Rough figures, taken from calculations and perturbed at random

ZnSe, Al diffusing interstitially, q = +1 | approximate HSE06 | migration barrier in all three dimensions: 0.6 eV
wurtzite BeO, P diffusing interstitially, q = +5 | approximate r2SCAN (remark: In r2SCAN another form that isn't compact lies up to 0.1 eV below the one that the barrier counts from) | E_mig within the (0 0 1) plane: 3.19 eV
zircon-type HfSiO4, Ga diffusing interstitially, q = +1 | approximate r2SCAN | [0 0 1] migration barrier: 0.29 eV
Pt, diffusion of the Cr_{Pt}-Vac_{Pt} complex | approximate r2SCAN (remark: In r2SCAN the guest polarises the host, so that the supercell has 14 Bohr magnetons at the lowest form, and 8 at the saddle) | migration barrier in all three dimensions: 0.98 eV
ZnS (F-43m), K migration by the interstitial mechanism, zinc-blende, charge +1 | approximate r2SCAN (remark: The lowest form's or the saddle's largest moves, in the smaller cell and then in HSE06, add up to over 0.8 Å, so HSE06's value is less sure) | migration barrier in all three dimensions: 0.06 eV
tetragonal SnO, diffusion of the S_{O}-Vac_{O} complex, q = +2 | approximate r2SCAN | E_mig within the (0 0 1) plane: 1.01 eV
bulk 2H-WSe2, Si diffusing interstitially, q = +2 | approximate r2SCAN | E_mig within the (0 0 1) plane: 1.8 eV
hexagonal La2O3, As diffusing interstitially, q = -1 | approximate r2SCAN (remark: The lowest form's or the saddle's largest moves, in the smaller cell and then in HSE06, add up to over 0.8 Å, so HSE06's value is less sure) | E_mig within the (0 0 1) plane: 0.02 eV